Provenance: each value below was estimated by a machine-learned model emulating the named method, and none was calculated or measured. Some random noise has been added.

The entry for Ru at an interstitial site at the interface of Si(001) with an overlayer of GdSi2 (remark: an idealized interface) records the ML-estimated r2SCAN interface segregation energy (lowest-energy interface site minus semiconductor bulk site) as -3.0 eV.
For vanadium at an interstitial site where SrSi (relaxed from COD 1538529) meets SiGe(110) (remark: an idealized interface), the interfacial segregation energy (energy at the preferred interface site, taking the semiconductor interior as zero) at the ML-estimated r2SCAN level of theory is -1.3 eV.
The bulk-to-interface segregation energy that ML-estimated r2SCAN assigns to Se substituting for Si at the interface that SiGe(110) forms with Li (remark: an idealized interface) is -2.0 eV.
The ML-estimated r2SCAN functional places the bulk-to-interface segregation energy for an extra Cr atom between lattice sites at an interface site in the Zr2Cu/Si(001) stack (remark: an idealized interface) at -2.4 eV.
The short answer is that the ML-estimated r2SCAN interface segregation energy (referenced to the dopant inside the semiconductor, negative if the best interface site attracts it) for a single Ta interstitial at the interface between GdSi2 and Si(001) (remark: an idealized interface) is about -2.9 eV.
The predicted segregation energy (minimum dopant energy over interface sites minus its energy within the semiconductor) for substitutional Se at the interface that SiGe(001) forms with NbSi2 (CrSi2 type) (remark: an idealized interface), using ML-estimated r2SCAN, is about -2.2 eV.
For Bi occupying one Ge site at the interface between TiSi and Ge(111) (remark: an idealized interface), we find the ML-estimated r2SCAN segregation energy (energy change on moving the dopant from inside the semiconductor to its most stable interface site) to be -1.3 eV.
ML-estimated r2SCAN predicts the dopant segregation energy (best interface site relative to the semiconductor interior, negative if the interface is preferred) for Al occupying one Si site at the buried interface of TaPt3-covered Si(110) (remark: an idealized interface) to be about -1.6 eV.
Within the ML-estimated r2SCAN approximation, the segregation energy (negative when the best interface site is more stable than a site inside the semiconductor) for an interstitial Zr atom located at the Ge(110)/Mo3Si boundary (remark: an idealized interface) takes the value -3.0 eV.
